Ta3C4 in Cmcm / ML-r²SCAN / estimated band gap Eg 0.0 eV
(310) cubic Ba₄As₃ surface in I4̄3d, no. 220 / ML-r²SCAN / H adsorption energy (r2SCAN) -0.2 eV
monoclinic C₁₃H₁₇N₃O in P2₁, no. 4, migration of the oxygen vacancy, ion charge: -2, path: the easiest / ML-r2SCAN on a learned potential's paths / migration energy barrier 1.3 eV
trigonal CdTiI₆ in P3̄m1, no. 164 / ML-r²SCAN / bulk modulus K 10 GPa